Estimated by a model fitted to DFT

{"compound": "film of Fd-3m LuRh2(110) on Pnma CaTiO3(100)", "method": "ML-estimated r2SCAN+rVV10", "remark": "this method failed a lab check: work of separation", "work of interfacial separation [J m⁻²]": 2.1}
{"compound": "R-3m KHoS2(10-11) on Pnma SnS(100)", "method": "ML-estimated r2SCAN+rVV10", "work of interfacial separation [J m⁻²]": 0.3}
{"compound": "Pm-3m YPt3(100) on Pm-3m ZrRh3(100)", "method": "ML-estimated r2SCAN+rVV10", "work of interfacial separation [J m⁻²]": 5.7}
{"compound": "film of Pmmn Ag3Sn(100) on Pm-3m ErMg(111)", "method": "ML-estimated r2SCAN+rVV10", "work of interfacial separation [J m⁻²]": 2.3}